Surrogate-model predictions

formula, method, remark, result
I4/mcm CuAl2(110) on Pm-3m SrTl(111), estimated r²SCAN+rVV10, -, interface separation energy 1.57 J m⁻²
Hf-terminated HfB2(0001) (aluminium diboride structure)–Ta(110) interface, estimated r²SCAN+rVV10, "this method has passed no lab check, and failed one on pairs that react", work of interfacial separation per unit area 4.96 J m⁻²
Fddd TiSi2(111) on Pna21 ZnCl2(100), estimated r²SCAN+rVV10, this method failed a lab check: work of separation, interface separation energy 0.61 J m⁻²
film of tetragonal WSi2(001) on hexagonal La(0001), estimated r²SCAN+rVV10, -, interface separation energy 3.48 J m⁻²